ML-r2SCAN predicts that Y3Rh2Al9 (space group Immm) has an intensity reflection coefficient at 450 nm of 51.5 %.

ML-r2SCAN gives Sr2Pd3PtAl4 (space group P-4m2) an intensity reflection coefficient at 450 nm of 59.9 %.

ML-r2SCAN gives ordered Cs1.5Na1.5ZrRu (space group C2/c) an intensity reflection coefficient at 450 nm of 45.5 %.

ML-r2SCAN gives NbAl3V9Zn3Ni24 (space group P3m1) an intensity reflection coefficient at 450 nm of 61.0 %.